Estimates, from a fitted model

Columns: ML-estimated Young's modulus [GPa]; ML-estimated formation enthalpy [eV/atom]; ML-estimated Debye temperature [K]
Ba2MgSbN is 55, -0.94, 207
TeSiO4 (I41/a) is 90, -2.07, 388
Ti0.48W0.52C (Fm-3m) is 518, -0.60, 688
IPb2 (I4/mmm) is 26, -0.33, 110
Sm2MgAl2O7 is 260, -3.61, 598
Hf3Al is 160, -0.26, 276
Co21.59Sn1.41B6 is 220, -0.17, 429
Fe6Ni16Ge7 is 150, -0.26, 332
NSn2 is 75, 0.07, 232
LiLa2Ge4P2 is 100, -0.83, 306
Zn8Pt5 is 150, -0.49, 291
Mg3C (Pnma) is 90, 0.00, 505
GaIr7 is 440, -0.12, 371
Ta0.6Nb0.4C is 502, -0.75, 651
Gd0.4La0.6 is 42, -0.06, 150
Tm2Co3Ge5 is 150, -0.58, 347
Yb3Ge is 50, -0.54, 172
Gd2Ba2O5 (Pna21) is 120, -3.40, 315
Ti3Al8Ag3 is 160, -0.32, 427
Ta0.3Fe0.7 is 280, -0.14, 404
Sc2InC is 140, -0.72, 422
Co3H4NO8 is 64, -1.05, 393
TiC0.816Au0.144 is 310, -0.90, 639
Ti4CrIn4Sn is 140, -0.27, 313
MgCO2 is 120, -2.07, 610
Sm2SrB2O7 is 130, -3.40, 437
Ni0.94Cu0.06 is 210, -0.01, 464
Ti0.7W0.3C is 519, -0.77, 779
TmCo2Ge8 is 160, -0.28, 360
Hf2.31Ni2Sn0.69 is 190, -0.57, 300
Fe3N2 (Pnma) is 250, -0.16, 525
Ba0.92Ni4Sb3.2Ge8.8 is 130, -0.29, 319